Estimated by a model fitted to DFT

rutile TiO2 (space group P42/mnm), nearest-neighbour pair of O on the Ti sublattice and the Fe_i defect by surrogate HSE06 -> neutral-state association energy 1.82 eV
monoclinic HfO2 (space group P21/c), P_Hf-Li_i pair by ML-estimated HSE06 (remark: shallow levels aren't counted) -> energy of the +2/0 transition above the valence band top 3.81 eV